The following values are all machine-learning estimates of the named functional's results, rather than calculations or measurements. Some random noise has been added.

The value we adopt for the ML-predicted hybrid DFT (HSE06) complex binding energy for neutral defects (positive means attraction) of a vacancy of Te next to Na on Zn's site in ZnTe (F-43m) is 2.61 eV.
For substitutional Cr on the Mo site complexed with Ni at an interstitial site in 2H-MoS2 (P6_3/mmc), the ML-predicted hybrid DFT (HSE06) binding energy for neutral defects (> 0 is attractive) is 1.00 eV.
According to ML-predicted hybrid DFT (HSE06), the binding energy (positive if they attract) (between neutral defects) for a complex of a silver interstitial defect and a sodium interstitial defect in 2H-WS2 (P63/mmc) equals about 0.5 eV.
Within ML-predicted hybrid DFT (HSE06), the complex binding energy (neutral pair from neutral constituents, energy cost of separating the pair) for a complex of boron in an interstitial position and substitutional tellurium on the sulfur site (B_i–Te_S) in molybdenite (MoS2) (P63/mmc, hexagonal) comes to about 0.2 eV.
With ML-predicted hybrid DFT (HSE06), the binding energy of the complex for neutral pair from neutral constituents (> 0 is attractive) for indium on the boron site neighboring carbon on the nitrogen site in BN (F-43m, No. 216) is 0.7 eV.
The entry for a bismuth–antimony defect pair (BiO–SbO) in α-quartz GeO2 (P3_121) records the ML-predicted hybrid DFT (HSE06) E_bind (neutral defects, > 0 is attractive) as 0.5 eV.
The ML-predicted hybrid DFT (HSE06) functional places the E_bind for neutral pair from neutral constituents (positive if bound) for the phosphorus-silicon pair (P_{Hf}–Si_{O}) in m-HfO2 at 5.79 eV.
Evaluating the binding energy Eb (neutral defects, positive = bound) for Fe on B's site next to Pd on B's site in cubic BAs (F-43m) with ML-predicted hybrid DFT (HSE06) gives about 1.0 eV.
Q: What is the ML-predicted hybrid DFT (HSE06) binding energy (positive if they attract) (between neutral defects) for the (Cd<sub>C</sub>–Cr<sub>i</sub>) defect complex in diamond (carbon)? A: about 5.4 eV.
For reference, the ML-predicted hybrid DFT (HSE06) complex binding energy (neutral defects, positive if bound) for hydrogen in an interstitial position next to fluorine in an interstitial position in corundum (aluminum(III) oxide) is 5.3 eV.
System: Pd_{Al}-Sᵢ in wurtzite AlN (P6₃mc, No. 186); functional: ML-predicted hybrid DFT (HSE06); binding energy Eb (isolated defects minus complex) for neutral defects: 3.7 eV.
